Surrogate-model predictions

* TaGe$_2$(0001)/NaF(100) interface: ML-estimated r2SCAN+rVV10 (remark: this method failed a lab check: work of separation) work of separation W$_{sep}$ 0.6 J/m2
* Ta$_3$B$_2$(100)/SrZnF$_4$(101) interface: ML-estimated r2SCAN+rVV10 (remark: this method failed a lab check: work of separation) work of separation W$_{sep}$ 2.17 J/m2